Note: every value here is a machine-learned estimate of the named method's result; none was calculated or measured. Some random noise has been added.

The table lists the ML-estimated DFT-r2SCAN relaxed separation energy per unit area for Ba(110) deposited over C at an areal density of 2.0 nm^-2 on LaB6(111) (remark: not checked against measurements) as 1.57 J m-2.
Note on an extra S atom between lattice sites at the WB2/Si(111) interface (remark: an idealized interface): energy of segregation (dopant at the optimal interface site minus dopant in the semiconductor) with ML-estimated DFT-r2SCAN is about -3.0 eV.
Note on an interstitial Au atom sitting between the Sc3Si5 (AlB2 type with ordered vacancies) film and the SiGe(110) surface (remark: an idealized interface): segregation energy (energy change on moving the dopant from inside the semiconductor to its most stable interface site) with ML-estimated DFT-r2SCAN is -3.0 eV.
Result for a vacancy of Ge next to Li on Ge's site in zinc-blende SiGe (F-43m, an ordered alloy), ML-estimated DFT-HSE06 level, pair binding energy (energy released on pairing) for neutral defects: about 2.3 eV.
Entry for N on the Si sublattice at the buried interface of Pd-covered Si(110) (remark: an idealized interface): ML-estimated DFT-r2SCAN segregation energy (energy change on moving the dopant from inside the semiconductor to its most stable interface site) = about -2.7 eV.
In ML-estimated DFT-HSE06, the pair binding energy (positive means attraction) for neutral defects associated with the Mg_B-H_i associate in hexagonal boron nitride is 5.5 eV.
System: S on Ge's site next to interstitial F in diamond-cubic Ge (Fd-3m); functional: ML-estimated DFT-HSE06; binding energy (positive if they attract) (between neutral defects): 1.6 eV.
The ML-estimated r2SCAN+rVV10 relaxed adhesion energy (work per area to split the interface, minimized over which surface keeps the impurity) for the Pb(001)/WSi2(110) junction incorporating 1.67 ML of F (remark: this method has passed no lab check, and failed one on pairs that react) is 1.3 J m-2.
Applied to substitutional Be on the Si site at the interface between Lu3Si5 and Si(111) (remark: an idealized interface), ML-estimated DFT-r2SCAN gives the interface segregation energy (referenced to the dopant inside the semiconductor, negative if the best interface site attracts it) as -1.4 eV.
For Mo(110) bonded to Si-terminated CoSi(111) with 8.0e14 N atoms per square centimetre in between (remark: this method has passed no lab check, and failed one on pairs that react), the interfacial work of separation expected from ML-estimated r2SCAN+rVV10 is about 3.02 J m-2.
This section concerns the vacancy-Mn pair (V_O–Mn_i) in theta-Al2O3, whose binding energy (positive if they attract) (between neutral defects) in ML-estimated DFT-HSE06 is about 3.2 eV.
The ML-estimated DFT-r2SCAN interfacial segregation energy (energy at the preferred interface site, taking the semiconductor interior as zero) for a single Mn interstitial placed at the RhSn2-on-Si(111) interface (remark: an idealized interface) is about -1.66 eV.
In this work, the complex binding energy (positive means attraction) for neutral defects for Ba_Al-Mg_Al in θ-aluminum oxide at the ML-estimated DFT-HSE06 level is 0.32 eV.
Turning to N on Ge's site next to interstitial Zn in diamond-cubic Ge (Fd-3m), the ML-estimated DFT-HSE06 association energy for neutral pair from neutral constituents (> 0 is attractive) amounts to about 2.7 eV.
The ML-estimated DFT-HSE06 result for the complex binding energy for neutral defects (energy cost of separating the pair) of the complex formed by nickel in an interstitial position and bromine at a substitutional site in diamond cubic silicon is 1.1 eV.
Our ML-estimated r2SCAN+rVV10 estimate of the work of separation (relaxed, with the impurity staying on whichever surface gives the lower energy) for the Ag(001)/BeAl2O4(100) interface after the addition of 10.4 S atoms per square nanometre (remark: this method failed a lab check: a work of adhesion's change between two substrates) is 0.9 J m-2.
Entry for the a-Ho2Si2O7/Si(001) heterointerface hosting the B_Si substitutional defect (remark: an idealized interface; a learned potential made the glass): ML-estimated DFT-r2SCAN minimum segregation energy (interface minus semiconductor interior, at the most favourable site) = about -0.26 eV.
